Values estimated by a neural network (not simulated directly).

K vacancy in KInSe2 in R-3m (in the growth that favours it most) was studied in ML-r2SCAN+rVV10 with HSE06 band edges (remark: further charges may be stable), where its E_form at the VBM (q = -1) equals 1.21 eV.

Within ML-r2SCAN with HSE06 band edges, a Se monovacancy in monoclinic CuGaSeS in Cc, No. 9 (in the growth that favours it most) (remark: further charges may be stable) is found to have an E_form at the VBM (q = -1) of 3.23 eV.